# Predictions of a model fitted to DFT for possibly hypothetical materials

- Ba3Te3PN2O11 (space group C2/m, monoclinic), evaluated at temperature T = 300 K: ML-r²SCAN kL (no isotope scattering) 1.2 W m-1 K-1